Machine-learning estimates, not calculations

estimated r²SCAN+rVV10 predicts that oP$_{10}$-CrB$_{4}$ (001) deposited on orthorhombic NdGaO$_{3}$ (110) (remark: this method failed a lab check: work of separation) has an interface separation energy of 1.97 J/m^2.